Surrogate-model predictions

According to surrogate HSE06, nitrogen interstitial migration in GeO₂ (No. 152) (α-quartz, +1 charge state) has a migration barrier of 1.55 eV.

According to ML-estimated r2SCAN, platinum interstitial migration in YF₃ (No. 62) (orthorhombic, +2 charge state) has a migration barrier of 1.93 eV.